Surrogate-model predictions

* cubic Rh(110)/orthorhombic InS(100) stack: estimated r2SCAN+rVV10 (remark: this method failed a lab check: work of separation) interfacial work of separation 2.3 J m⁻²
* cubic CuS2(110)/orthorhombic Sc2Te3(001) stack: estimated r2SCAN+rVV10 (remark: this method failed a lab check: work of separation) interfacial work of separation 0.9 J m⁻²
* Ta(110) on Sr-ended SrMoO3(001) (cubic perovskite structure): estimated r2SCAN+rVV10 (remark: this method has passed no lab check, and failed one on pairs that react) interfacial work of separation 1.7 J m⁻²
* Sc(0001) in contact with V-terminated SrVO3(001): estimated r2SCAN+rVV10 (remark: this method has passed no lab check, and failed one on pairs that react) interfacial work of separation 3.6 J m⁻²
* cubic DyH2(110)/cubic Lu2O3(110) stack: estimated r2SCAN+rVV10 (remark: this method failed a lab check: work of separation) interfacial work of separation 1.8 J m⁻²
* Fm-3m LiH(100) on I41/amd BaCu2O2(001): estimated r2SCAN+rVV10 interfacial work of separation 0.9 J m⁻²
* tetragonal ZnSnAs2(110)/tetragonal AgInS2(110) stack: estimated r2SCAN+rVV10 interfacial work of separation 1.3 J m⁻²
* hexagonal MoN(10-11)/orthorhombic Ag3Sn(100) stack: estimated r2SCAN+rVV10 interfacial work of separation 2.1 J m⁻²